(Sc2O3)0.548(La2O3)0.375(SrO)0.077 glass by ML-r2SCAN+rVV10 (remark: a learned potential made the glass) -> density (d) 5.03 g cm⁻³
amorphous P57Sc27Al16 oxide by ML-r2SCAN+rVV10 (remark: a learned potential made the glass) -> density (d) 2.81 g cm⁻³
Si0.6Al0.4O1.26N0.36 glass by ML-r2SCAN+rVV10 (remark: a learned potential made the glass) -> density (d) 2.74 g cm⁻³
(Sc2O3)0.75(Nb2O5)0.13(Bi2O3)0.12 glass by ML-r2SCAN+rVV10 (remark: a learned potential made the glass) -> density (d) 4.87 g cm⁻³
amorphous Fe45Sc22P33 by ML-DFT (r2SCAN) (remark: a learned potential made the glass) -> density (d) 5.25 g cm⁻³
(ZrO2)0.447(Al2O3)0.217(SiO2)0.237(Sc2O3)0.099 glass by ML-r2SCAN+rVV10 (remark: a learned potential made the glass) -> density (d) 3.97 g cm⁻³
(TiO2)0.49(ZrO2)0.36(BaO)0.15 glass by ML-r2SCAN+rVV10 (remark: a learned potential made the glass) -> density (d) 4.74 g cm⁻³
Ge28As18Se54 glass (at.%) by ML-r2SCAN+rVV10 (remark: a learned potential made the glass) -> density (d) 4.40 g cm⁻³